{"compound": "C8H7NS", "space_group": "No. 4", "method": "ML-DFT-r2SCAN", "mean lattice thermal conductivity with one isotope of each element at 300 K by the Boltzmann equation in r2SCAN [W/(m K)]": 1.53}
{"compound": "PbHfO3/SrZrO3, strained to BiScO3 (001)", "method": "an ML model of a dielectric-dependent hybrid with spin–orbit coupling", "remark": "this method failed a lab check", "hole barrier from the first layer into the second [eV]": 1.29}
{"compound": "BaNb2O6 (010) deposited on Cu2MgSiS4 (110)", "method": "ML-r2SCAN+rVV10 with HSE06 band edges", "valence offset (film less substrate) [eV]": -2.79}
{"compound": "Hf3UN2Te2", "space_group": "No. 156", "method": "ML-DFT-r2SCAN", "formation energy [eV per atom]": -1.23}
{"compound": "Ti3O", "space_group": "Pmma", "method": "ML-DFT-r2SCAN", "formation energy [eV per atom]": -1.50}
{"compound": "FeP", "space_group": "Pbca", "system": "(010) surface", "method": "ML-DFT-r2SCAN", "adsorption energy of H by r2SCAN [eV]": -0.38}
{"compound": "Ca5Ta4O15", "space_group": "No. 164", "system": "calcium–tantalum anti-site defect pair, charge: 0", "method": "ML-DFT-r2SCAN", "energy to exchange two nearby atoms [eV]": 2.58}
{"compound": "KRu·2H2O", "space_group": "No. 2", "method": "ML-r2SCAN+rVV10", "electron effective mass [electron masses]": 4.9}